Machine-learning estimates, not calculations

Q: What does estimated hybrid DFT (HSE06) give for manganese incorporated on the aluminum sublattice neighboring a vacancy on the aluminum sublattice in wurtzite aluminium nitride (remark: shallow levels aren't counted)?
A: The (2-/3-) triple acceptor level above the valence band is 3.04 eV.

Task: estimate the ML-hybrid DFT (HSE06) result for a vacancy on the beryllium sublattice neighboring an interstitial sodium atom in wurtzite beryllia (remark: shallow levels aren't counted).
Answer: (2+/+) double donor level above the valence band 0.01 eV

Task: estimate the ML-hybrid DFT (HSE06) result for C on F's site next to Sc on Ca's site in CaF2 [Fm-3m] (remark: shallow levels aren't counted).
Answer: (6+/4+) transition level above the valence band 3.02 eV

Q: What does surrogate hybrid DFT (HSE06) give for an interstitial fluorine atom neighboring an interstitial lithium atom in wurtzite gallium(III) nitride (remark: shallow levels aren't counted)?
A: The (2+/0) transition level above the valence band is 0.28 eV.

Q: What does ML-predicted hybrid DFT (HSE06) give for zirconium incorporated on the hafnium sublattice neighboring an interstitial sodium atom in m-hafnium dioxide (remark: shallow levels aren't counted)?
A: The (0/-) acceptor level above the valence band is 5.45 eV.

Q: What does surrogate hybrid DFT (HSE06) give for beryllium incorporated on the zirconium sublattice neighboring a native oxygen interstitial in monoclinic zirconium oxide (remark: shallow levels aren't counted)?
A: The (2-/4-) transition level above the valence band is 2.97 eV.

Task: estimate the ML-estimated hybrid DFT (HSE06) result for an interstitial chromium atom neighboring an interstitial chromium atom in diamond cubic elemental silicon (remark: shallow levels aren't counted).
Answer: (2+/+) double donor level above the valence band 0.51 eV

Task: estimate the ML-hybrid DFT (HSE06) result for arsenic incorporated on the oxygen sublattice neighboring scandium incorporated on the silicon sublattice in quartz (silicon dioxide) [P3221] (remark: shallow levels aren't counted).
Answer: (3+/2+) triple donor level above the valence band 1.25 eV

Task: estimate the ML-estimated hybrid DFT (HSE06) result for titanium incorporated on the zinc sublattice neighboring tungsten incorporated on the zinc sublattice in indium gallium zinc oxide (InGaZnO4) [P2/m] (long-range-ordered alloy) (remark: shallow levels aren't counted).
Answer: (3+/2+) triple donor level above the valence band 2.71 eV

Q: What does surrogate hybrid DFT (HSE06) give for arsenic incorporated on the oxygen sublattice neighboring carbon incorporated on the copper sublattice in cuprite dicopper oxide (remark: shallow levels aren't counted)?
A: The (0/-) acceptor level above the valence band is 1.85 eV.

Task: estimate the surrogate hybrid DFT (HSE06) result for tellurium incorporated on the selenium sublattice neighboring an interstitial oxygen atom in cubic zinc(II) selenide (remark: shallow levels aren't counted).
Answer: (2+/0) transition level above the valence band 0.06 eV

Task: estimate the ML-estimated hybrid DFT (HSE06) result for Fe on Ga's site next to Nb on Ga's site in beta-Ga2O3 [C2/m] (remark: shallow levels aren't counted).
Answer: (2+/+) double donor level above the valence band 2.62 eV

Q: What does estimated hybrid DFT (HSE06) give for copper incorporated on the titanium sublattice neighboring niobium incorporated on the titanium sublattice in rutile titania (remark: shallow levels aren't counted)?
A: The (0/-) acceptor level above the valence band is 1.18 eV.

Task: estimate the ML-estimated hybrid DFT (HSE06) result for rhenium incorporated on the aluminum sublattice neighboring sulfur incorporated on the oxygen sublattice in corundum (aluminium oxide) (remark: shallow levels aren't counted).
Answer: (0/-) acceptor level above the valence band 6.4 eV

Task: estimate the ML-estimated hybrid DFT (HSE06) result for potassium incorporated on the boron sublattice neighboring an interstitial nickel atom in c-boron nitride (remark: shallow levels aren't counted).
Answer: (-/2-) double acceptor level above the valence band 4.97 eV

Q: What does estimated hybrid DFT (HSE06) give for lithium incorporated on the tin sublattice neighboring zinc incorporated on the tin sublattice in rutile stannic oxide [P42/mnm] (remark: shallow levels aren't counted)?
A: The (+/0) donor level above the valence band is 0.53 eV.

Q: What does surrogate hybrid DFT (HSE06) give for Se on O's site next to a vacancy of O in α-quartz GeO2 [P3121] (remark: shallow levels aren't counted)?
A: The (2+/0) transition level above the valence band is 2.64 eV.

Task: estimate the ML-predicted hybrid DFT (HSE06) result for Ta on Zr's site next to interstitial H in HfZrO4 [Pc] (an ordered alloy) (remark: shallow levels aren't counted).
Answer: (2-/3-) triple acceptor level above the valence band 5.31 eV

Task: estimate the surrogate hybrid DFT (HSE06) result for cobalt at a substitutional site neighboring nitrogen at a substitutional site in diamond (carbon) (remark: shallow levels aren't counted).
Answer: (0/-) acceptor level above the valence band 4.35 eV

Task: estimate the ML-hybrid DFT (HSE06) result for iron incorporated on the zinc sublattice neighboring a native oxygen interstitial in wurtzite zinc(II) oxide [P63mc] (remark: shallow levels aren't counted).
Answer: (+/0) donor level above the valence band 1.76 eV

Task: estimate the estimated hybrid DFT (HSE06) result for K on Si's site next to Mg on Si's site in Si2N2O [Cmc21] (remark: shallow levels aren't counted).
Answer: (4-/5-) transition level above the valence band 4.11 eV

Q: What does ML-predicted hybrid DFT (HSE06) give for lanthanum incorporated on the hafnium sublattice neighboring lutetium incorporated on the silicon sublattice in zircon-type hafnium orthosilicate (remark: shallow levels aren't counted)?
A: The (2+/+) double donor level above the valence band is 0.14 eV.

Q: What does estimated hybrid DFT (HSE06) give for phosphorus incorporated on the carbon sublattice neighboring an interstitial beryllium atom in 4H-carborundum (remark: shallow levels aren't counted)?
A: The (3+/+) transition level above the valence band is 1.39 eV.

Q: What does surrogate hybrid DFT (HSE06) give for Ni on Y's site next to interstitial H in cubic Y2O3 [Ia-3] (remark: shallow levels aren't counted)?
A: The (3-/4-) transition level above the valence band is 5.5 eV.